ML-r²SCAN+rVV10 gives Ta2NiSe2S4 (C2/m) a bulk modulus of 44.6 GPa.
ML-r2SCAN gives a neutral missing nitrogen atom (VN) in CaTi₄N₆ (P2/m) (N-rich) a formation energy of 1.58 eV.
ML-HSE06+SOC predicts that the InAs₀.₃₁₂₅P₀.₆₈₇₅–In₀.₆₂₅Al₀.₃₇₅As₀.₄₃₇₅P₀.₅₆₂₅ heterointerface (substrate: InP(110)) (remark: this method failed a lab check) has an electron barrier from the first layer into the second of 0.34 eV.
ML-r2SCAN gives Mn in the Au matrix (T = 700 K) a free energy of segregation to grain boundaries of -0.05 eV.
ML-r²SCAN+rVV10 predicts that amorphous (ZnO)₀.₄₈(SnO₂)₀.₃₄(HfO₂)₀.₁₈ (remark: a learned potential made the glass) has a Young's modulus of 119 GPa.
ML-r2SCAN gives a ZrPd₃/O-terminated diamond(001) Schottky contact an interface energy of -2.27 J/m².
ML-r²SCAN+rVV10 with HSE06 band edges gives Pm-3m TmIn3(111) on Pna21 BiInO3(100) (remark: this method failed a lab check; 4f levels left out) an electron barrier of 1.40 eV.
ML-r²SCAN+rVV10 predicts that C20H18I2N2S6Pt (P-1) has a hole mass of 7.0 m_e.
ML-r²SCAN with HSE06 band edges predicts that a Rh₃Te₂/AlGaAs₂(110) Schottky contact (remark: this method failed a lab check) has an electron barrier of 1.03 eV.
ML-r2SCAN gives amorphous (SiO₂)₀.₉₄₂(Sc₂O₃)₀.₀₅₈ (remark: a learned potential made the glass) a formation energy of -2.98 eV/atom.
ML-r²SCAN on a learned potential's paths gives Zn migration by the vacancy mechanism in Zn4Se3S (P-43m) (charge: 2, path: the easiest) a migration barrier of 1.13 eV.
ML-r²SCAN+rVV10 gives two-layer ThS₂Br₂ (remark: this method failed a lab check) a work of separation of 0.210 J/m².